Estimated by a model fitted to DFT

[surrogate r²SCAN+rVV10] Pnma HfSi(110) on P21/m PbTi3O7(100) (remark: this method failed a lab check: work of separation): ideal work of separation (W_sep) = 1.19 J m-2
[surrogate r²SCAN+rVV10] rhombohedral boron(101̄1)/half-Heusler niobium iron antimonide (110) interface: ideal work of separation (W_sep) = 3.2 J m-2
[surrogate r²SCAN+rVV10] Fm-3m YP(100) on Cmcm VB(010): ideal work of separation (W_sep) = 2.44 J m-2
[surrogate r²SCAN+rVV10] Pm-3m HfIr3(100) on I4/mmm SrO2(001) (remark: this method failed a lab check: work of separation): ideal work of separation (W_sep) = 4.65 J m-2
[surrogate r²SCAN+rVV10] P21/c TlAsS2(001) on Pm-3m CsCl(110): ideal work of separation (W_sep) = 0.28 J m-2
[surrogate r²SCAN+rVV10] cubic silicon(100)/monoclinic bismuth dioxide (100) interface: ideal work of separation (W_sep) = 3.69 J m-2
[surrogate r²SCAN+rVV10] P63/mmc CuS(0001) on Cmcm SrSn(001): ideal work of separation (W_sep) = 1.3 J m-2
[surrogate r²SCAN+rVV10] L12 ThRh₃(100)/tetragonal dizirconium silicide (211) interface: ideal work of separation (W_sep) = 5.02 J m-2